Values estimated by a neural network for materials that may not exist

We ran ML-RPBE on the (11-1) surface of Cs<sub>2</sub>Al<sub>5</sub>Tl<sub>3</sub>Cd<sub>3</sub>Hg<sub>2</sub>Te<sub>15</sub> [Cm] and found that its RPBE adsorption energy of H is 0.39 eV.

We ran ML-r2SCAN+rVV10 on LiInGeSi4As2 [P3m1] and found that its shear modulus is 32.1 GPa.

When K<sub>4</sub>ClBr<sub>3</sub> [Cmmm] is calculated with ML-HSE06, the predicted band gap is 5.78 eV.

When a dilute Ir impurity in Mn [P4<sub>1</sub>32] is calculated with ML-r2SCAN, the solution energy E<sub>sol</sub> (elemental solute reference) is -1.09 eV.